Properties predicted by machine learning for possibly hypothetical materials (not simulated directly).

According to ML-r2SCAN+rVV10, amorphous Sb26Ge11Se63 (remark: a learned potential made the glass) has an elastic modulus (E) of 17.3 GPa. At the ML-r2SCAN+U level, rhombohedral Cd₂FeNbO₆ in R3 shows a predicted band-gap energy of 2.71 eV. At the ML-r2SCAN+rVV10 level, the (101) surface of Sb2S5 in P21/c shows a specific surface energy of 0.21 J/m². At the ML-r2SCAN+rVV10 level, tetragonal ordered Mg₀.₅Cd₀.₅S(112) in P4̄m2 shows a valence band maximum below the vacuum level of 6.52 eV. According to ML-r2SCAN+rVV10, a-Al₁₄.₇Zr₁₃.₂Ti₇.₉O₆₄.₂ (remark: a learned potential made the glass) has an elastic modulus (E) of 141 GPa. According to ML-HSEsol, tetragonal ordered ZnTe₀.₅Se₀.₅ in P4̄m2 has a predicted band-gap energy of 1.93 eV. At the ML-DFT-r2SCAN level, B-doped Ti at 750 K shows a free energy of solute segregation to grain boundaries of -0.35 eV. At the ML-r2SCAN+rVV10 level, a-Si₃₂.₃B₅.₆Ba₂O₃₀.₇N₂₉.₅ (remark: a learned potential made the glass) shows a mass per unit volume of 2.78 g/cm^3. According to ML-DFT-r2SCAN, tetragonal Sc₂ZrN₃ in I4/mmm has a free-carrier plasma frequency of 5.44 eV. According to ML-DFT-r2SCAN, tetragonal Y₃Ta₂N₅Se₂(103) in I4/mmm has a specific surface energy of 1.19 J/m². At the ML-DFT-HSE06 level, tetragonal FeTiMoO₆ in P4₂nm shows an ε_inf of 6.98. According to ML-HSE06 + spin-orbit coupling, the In₀.₅Al₀.₅As₀.₃₇₅Sb₀.₆₂₅/GaSb heterojunction, (001) orientation, at the in-plane lattice constant of InAs (remark: this method failed a lab check) has a conduction band step from In₀.₅Al₀.₅As₀.₃₇₅Sb₀.₆₂₅ to GaSb of -0.01 eV. According to ML-DFT-r2SCAN, tetragonal Ba₂SrY₂Sn₆Ir₂ in P4 has a bulk resistivity at room temperature of 76 micro-ohm cm. According to ML-r2SCAN+U, orthorhombic Mg₅VPt₄(BPt₃)₂ in Pmc2₁ has a formation energy from the elements of -0.75 eV/atom. According to ML-DFT-r2SCAN, hexagonal GeHf₄C₃ in P6₃/mmc has a formation energy from the elements of -1.01 eV/atom. At the ML-DFT-HSE06 level, La on Sb's site in GaAl7Sb8 in F-43m (remark: further charges may be stable) shows an ε(0/+) − Ev of 0.31 eV. At the ML-r2SCAN+rVV10 level, orthorhombic KNa₂TeCl in Cmcm shows a hole eff. mass of 1.19 m0. At the ML-DFT-r2SCAN level, WMoPd4 in Pmmm shows a predicted band-gap energy of 0.00 eV. According to ML-r2SCAN+rVV10 with HSE06 band edges, the Pb(100)/monolayer SnSe₂ contact (remark: this method failed a lab check) has an electron injection barrier of 0.06 eV. At the ML-DFT-r2SCAN level, amorphous strontium-arsenic-tellurium-selenium (30 at.% Sr, 32 at.% As, 18 at.% Te and 20 at.% Se) (remark: a learned potential made the glass) shows a static k value of 16.8. At the ML-DFT-r2SCAN level, V3Fe8Ni in P4mm shows a predicted band-gap energy of 0.00 eV. At the ML-r2SCAN+rVV10 with HSE06 band edges level, orthorhombic Na₂S₅(011) with an orthorhombic ZnSiN₂(010) overlayer shows a valence band step from Na₂S₅ to ZnSiN₂ of -0.91 eV. According to ML-r2SCAN+rVV10, Y6FeS5 in C2/m has a G of 54 GPa. According to ML-DFT-r2SCAN, amorphous Ta47Te41Si12 oxide (remark: a learned potential made the glass) has a static k value of 17.2. At the ML-DFT-r2SCAN level, monoclinic Y₃Ga₂Ge in C2/c shows a formation energy from the elements of -0.83 eV/atom. According to ML-r2SCAN+rVV10 with HSE06 band edges, the rhombohedral Sb(0001)/monoclinic BiVO₄(010) contact (remark: this method failed a lab check) has an electron injection barrier of 0.26 eV. At the ML-HSE06 + spin-orbit coupling level, the In₀.₈₁₂₅Al₀.₁₈₇₅As₀.₅₆₂₅P₀.₄₃₇₅/Al₀.₄₃₇₅Ga₀.₅₆₂₅As₀.₅₆₂₅Sb₀.₄₃₇₅ heterojunction, (001) orientation, at the in-plane lattice constant of InP (remark: this method failed a lab check) shows a valence band step from Al₀.₄₃₇₅Ga₀.₅₆₂₅As₀.₅₆₂₅Sb₀.₄₃₇₅ to In₀.₈₁₂₅Al₀.₁₈₇₅As₀.₅₆₂₅P₀.₄₃₇₅ of -0.42 eV. At the ML-HSE06 + spin-orbit coupling level, the Al₀.₈₇₅Ga₀.₁₂₅As/In₀.₄₃₇₅Ga₀.₅₆₂₅As heterojunction, (001) orientation, at the in-plane lattice constant of GaAs (remark: this method failed a lab check) shows a valence band step from In₀.₄₃₇₅Ga₀.₅₆₂₅As to Al₀.₈₇₅Ga₀.₁₂₅As of -0.66 eV. At the ML-DFT-r2SCAN level, orthorhombic Mn₂MoF₇(310) in C222₁ shows a specific surface energy of 0.61 J/m². At the ML-r2SCAN+rVV10 level, the (0001) surface of Y2PSe2 in R-3m shows a vacuum work function of 6.47 eV. According to ML-r2SCAN+rVV10, orthorhombic K₂CuAsS₄ in Fddd (remark: without LO-TO splitting) has a highest phonon wavenumber at q = 0 (without LO–TO splitting) of 415 cm-1. According to ML-r2SCAN with HSE06's shift, amorphous germanium-arsenic-selenium (15 at.% Ge, 12 at.% As and 73 at.% Se) (remark: a learned potential made the glass; this method failed a lab check) has a predicted Tauc bandgap Eg of 1.72 eV.